Rough figures, taken from calculations and perturbed at random.

The table lists the approximate DFT (r2SCAN) (+/-) charge transition level above the VBM for H_{i} in diamond-cubic germanium (#227) as about 0.40 eV.
The approximate DFT (r2SCAN) functional places the acceptor ionization energy (0/-) for Ti on Zr's site in monoclinic ZrO2 (P21/c) at about 3.0 eV.
Next is the Sc_{Hf}-Sn_{Hf} associate in baddeleyite-type hafnia, where approximate PBE0 puts the (-/3-) charge transition level above the VBM at about 4.94 eV.
Based on approximate DFT (r2SCAN), the acceptor ionization energy (0/-) for the Nb_{Hf}-Vac_{O} associate in monoclinic hafnia (#14) is estimated at about 3.6 eV.
Here the (0/2-) charge transition level above the VBM for the Sb_{Sn}-Vac_{Sn} associate in rutile stannic oxide (remark: the host may rearrange around Sb_Sn–v_Sn(0); Sb_Sn–v_Sn can rearrange into a lower defect) is given by approximate PBE0 as about 3.01 eV.
